Approximate values: calculated results with some random noise added.

For Al in Pt at 750 K, the minimum segregation energy expected from approximate DFT-r2SCAN is about -0.49 eV.
Turning to Au with Be in solid solution (800 K), the approximate DFT-r2SCAN minimum segregation energy amounts to -0.84 eV.
According to approximate DFT-r2SCAN, the minimum segregation energy for W with Na in solid solution (850 K) equals -1.62 eV.
In this work, the minimum segregation energy for Ag with P in solid solution (550 K) at the approximate DFT-r2SCAN level is -0.6 eV.
Within approximate DFT-r2SCAN, the minimum segregation energy for Cu with S in solid solution (800 K) comes to about -1.05 eV.
Next is Y in Ta at 400 K, where approximate DFT-r2SCAN puts the minimum segregation energy at about -1.43 eV.
Approximate DFT-r2SCAN | Cu with Sn in solid solution (650 K) | minimum segregation energy | -1.03 eV
For Pd with N in solid solution (800 K), approximate DFT-r2SCAN gives the minimum segregation energy as about -0.61 eV.
For the minimum segregation energy for W with Ru in solid solution (700 K), the approximate DFT-r2SCAN value is about -1.70 eV.
